Estimated by a model fitted to DFT

- Ag(110)/SiGe(110): estimated r²SCAN+rVV10 (remark: this method failed a lab check: work of separation) work of separation W_sep 1.81 J/m²
- Pnma PdGe(111) on P63/mmc Nb2GaC(0001): estimated r²SCAN+rVV10 work of separation W_sep 4.12 J/m²
- MnPd(101)/Li₂Se(111): estimated r²SCAN+rVV10 (remark: this method failed a lab check: work of separation) work of separation W_sep 0.98 J/m²
- Fd-3m Pd13Te3(100) on Fm-3m HoS(100): estimated r²SCAN+rVV10 work of separation W_sep 2.19 J/m²
- CuAu₃(100)/cubic TaN(100): estimated r²SCAN+rVV10 work of separation W_sep 2.21 J/m²
- Ni₃N(0001)/SnS(100): estimated r²SCAN+rVV10 (remark: this method failed a lab check: work of separation) work of separation W_sep 1.71 J/m²
- Er(0001)/Ta(110): estimated r²SCAN+rVV10 work of separation W_sep 3.43 J/m²
- P4/mmm Ba2Nb5O9(001) on Fd-3m ZnGa2O4(100): estimated r²SCAN+rVV10 (remark: this method failed a lab check: work of separation) work of separation W_sep 2.07 J/m²
- HfGe₂(010)/RbSmO₂(101̄4): estimated r²SCAN+rVV10 (remark: this method failed a lab check: work of separation) work of separation W_sep 1.6 J/m²
- Ta₂Te₃(201̄)/NaHoS₂(0001): estimated r²SCAN+rVV10 (remark: this method failed a lab check: work of separation) work of separation W_sep 0.29 J/m²
- Ta₂C(0001)/BiF₃(101): estimated r²SCAN+rVV10 (remark: this method failed a lab check: work of separation) work of separation W_sep 2.19 J/m²
- CaO₂(001)/CeO₂(110): estimated r²SCAN+rVV10 work of separation W_sep 0.83 J/m²
- SrBiO₃(101̄)/LiAlSi(110): estimated r²SCAN+rVV10 work of separation W_sep 3.18 J/m²
- In(001)/TiAlN₂(110) [rock salt (100)]: estimated r²SCAN+rVV10 work of separation W_sep 0.85 J/m²
- Sr(101̄0)/fcc Co(111): estimated r²SCAN+rVV10 work of separation W_sep 2.22 J/m²
- TiSi₂(010) [Fddd]/TeO₃(0001): estimated r²SCAN+rVV10 (remark: this method failed a lab check: work of separation) work of separation W_sep 5.51 J/m²